{"compound": "Na4Dy4MgCd3Se12", "space_group": "P21/c", "method": "ML-r2SCAN", "rigidity modulus [GPa]": 24.8}
{"compound": "Zr3Ga3Al(001) surface", "space_group": "C2/m, no. 12", "method": "ML-r2SCAN+rVV10", "γ_surf [J m-2]": 1.81}